Estimated by a model fitted to DFT

formula; method; remark; separation work [J/m^2]
BAs(110) [F-43m] with a NbGe2(0001) [P6222] overlayer; estimated r2SCAN+rVV10; this method failed a lab check: work of separation; 1.89